Al2 Cd1 S3 Se1 (P1) was studied in ML-DFT (r2SCAN), where its ⟨ħω_LO⟩ equals 37.2 meV.
Within ML-DFT (r2SCAN), Mg1 P2 Si2 (P6<sub>3</sub>/mmc) is found to have a ⟨ħω_LO⟩ of 39.8 meV.
Within ML-r²SCAN+rVV10 and r²SCAN, PdS<sub>2</sub> (palladium disulfide) (P-3m1) is found to have a ⟨ħω_LO⟩ of 39.5 meV.
O8 S2 Zr1 (P4/mmm) was studied in ML-DFT (r2SCAN), where its ⟨ħω_LO⟩ equals 68.7 meV.
La2 O9 Y4 (C2) was studied in ML-DFT (r2SCAN), where its ⟨ħω_LO⟩ equals 68.9 meV.
Within ML-DFT (r2SCAN), Bi1 Br1 Cd1 O2 (R3c) is found to have a ⟨ħω_LO⟩ of 37.1 meV.
Within ML-r²SCAN+rVV10 and r²SCAN, Ca1 Ge1 P1 S7 Sb2 (Pnma) is found to have a ⟨ħω_LO⟩ of 25.8 meV.
Within ML-DFT (r2SCAN), O32 Pb1 Ti7 Zn16 (C2/m) is found to have a ⟨ħω_LO⟩ of 66.6 meV.